At the ML-HSE06 hybrid DFT level, AlZn3Cd3InGa2S12 (R3, #146) shows an estimated E_gap of 2.92 eV.